Surrogate-model predictions

We ran ML-r2SCAN+rVV10 on cubic Ni3Si(100) on top of cubic MgIn2S4(100) (remark: this method failed a lab check: work of separation) and found that its work of interfacial separation is 2.51 J m-2. When Imma BaPbO3(001) on Cmc21 Zn2PN3(100) is calculated with ML-r2SCAN+rVV10, the work of interfacial separation is 1.22 J m-2. We ran ML-r2SCAN+rVV10 on rhombohedral HgIn(10-14) on top of cubic Nb3Ge(100) and found that its work of interfacial separation is 2.51 J m-2. We ran ML-r2SCAN+rVV10 on tetragonal Pd4S(100) on top of cubic Si(110) (remark: this method failed a lab check: work of separation) and found that its work of interfacial separation is 3.92 J m-2. When hexagonal TaB2(10-11) on top of cubic Ni(110) is calculated with ML-r2SCAN+rVV10, the work of interfacial separation is 3.71 J m-2. When Fm-3m Pd(100) on Fm-3m Pt(100) is calculated with ML-r2SCAN+rVV10, the work of interfacial separation is 4.62 J m-2. We ran ML-r2SCAN+rVV10 on monoclinic NbAs2(001) on top of tetragonal CuGaSe2(101) (remark: this method failed a lab check: work of separation) and found that its work of interfacial separation is 1.52 J m-2. When tetragonal MoSi2(101) on top of cubic NdSe(100) is calculated with ML-r2SCAN+rVV10, the work of interfacial separation is 1.96 J m-2. We ran ML-r2SCAN+rVV10 on hexagonal WN(0001) on top of tetragonal NbP(103) and found that its work of interfacial separation is 4.56 J m-2. When monoclinic MgMoO4(110) on top of cubic CdS(110) is calculated with ML-r2SCAN+rVV10, the work of interfacial separation is 0.41 J m-2. When Ce(111)/HfO2(001) (baddeleyite type) is calculated with ML-r2SCAN+rVV10 (remark: this method failed a lab check: a work of adhesion's change between two substrates), the work of separation (WoS) is 2.11 J m-2. When Pnma ZrPtGe(001) on Cmc21 K2Se3(110) is calculated with ML-r2SCAN+rVV10 (remark: this method failed a lab check: work of separation), the work of interfacial separation is 1.33 J m-2. When P3121 IrGe4(0001) on P63/mmc Re(0001) is calculated with ML-r2SCAN+rVV10, the work of interfacial separation is 3.63 J m-2. We ran ML-r2SCAN+rVV10 on P-6m2 ZrTe(11-20) on Fm-3m PbSe(111) (remark: this method failed a lab check: work of separation) and found that its work of interfacial separation is 1.08 J m-2. When hexagonal AlN(10-10) on top of trigonal CaSb2O6(11-20) is calculated with ML-r2SCAN+rVV10, the work of interfacial separation is 3.06 J m-2. We ran ML-r2SCAN+rVV10 on hexagonal YCu5(11-21) on top of rhombohedral Sb(01-15) and found that its work of interfacial separation is 2 J m-2. We ran ML-r2SCAN+rVV10 on cubic ScS(100) on top of tetragonal SnO(001) (remark: this method failed a lab check: work of separation) and found that its work of interfacial separation is 0.93 J m-2. When Fm-3m ZrN(100) on Fm-3m NaCl(100) is calculated with ML-r2SCAN+rVV10 (remark: this method failed a lab check: work of separation), the work of interfacial separation is 0.39 J m-2. We ran ML-r2SCAN+rVV10 on hexagonal Ti2AlN(0001) on top of cubic Ta(111) and found that its work of interfacial separation is 4.17 J m-2. We ran ML-r2SCAN+rVV10 on P4/mmm TiAl(101) on P63/mmc Zr(10-11) and found that its work of interfacial separation is 3.47 J m-2. When cubic ZrMo2(111) on top of monoclinic CaAl4O7(100) is calculated with ML-r2SCAN+rVV10 (remark: this method failed a lab check: work of separation), the work of interfacial separation is 1.91 J m-2. When tetragonal Sn(100) on top of tetragonal Gd2BiO2(001) is calculated with ML-r2SCAN+rVV10, the work of interfacial separation is 1.78 J m-2. We ran ML-r2SCAN+rVV10 on cubic PrH2(111) on top of tetragonal MgSb2O6(100) (remark: this method failed a lab check: work of separation) and found that its work of interfacial separation is 3.11 J m-2. We ran ML-r2SCAN+rVV10 on Pt3Sn(111)/Ti-terminated 312 MAX-type Ti3AlC2(0001) (remark: this method has passed no lab check, and failed one on pairs that react) and found that its work of separation (WoS) is 4.98 J m-2. When I-4 Cu2ZnSnS4(001) on Cmc21 Bi2GeO5(100) is calculated with ML-r2SCAN+rVV10, the work of interfacial separation is 0.89 J m-2. We ran ML-r2SCAN+rVV10 on rhombohedral Ni3C(10-14) on top of cubic HoRh(100) and found that its work of interfacial separation is 4.2 J m-2. We ran ML-r2SCAN+rVV10 on hexagonal Er(10-10) on top of hexagonal Ho(10-11) and found that its work of interfacial separation is 2.29 J m-2. We ran ML-r2SCAN+rVV10 on cubic BeTe(110) on top of cubic PtP2(110) and found that its work of interfacial separation is 1.55 J m-2. When In(101)/rutile-type SnO2(101) is calculated with ML-r2SCAN+rVV10 (remark: this method failed a lab check: a work of adhesion's change between two substrates), the work of separation (WoS) is 1.35 J m-2. We ran ML-r2SCAN+rVV10 on hexagonal C(0001) on top of orthorhombic Pd3S(111) and found that its work of interfacial separation is 0.67 J m-2. When cubic Cu3NbSe4(100) on top of tetragonal ZnGeAs2(100) is calculated with ML-r2SCAN+rVV10, the work of interfacial separation is 0.7 J m-2. When cubic Co(110) on top of monoclinic ZnWO4(010) is calculated with ML-r2SCAN+rVV10 (remark: this method failed a lab check: work of separation), the work of interfacial separation is 1.25 J m-2.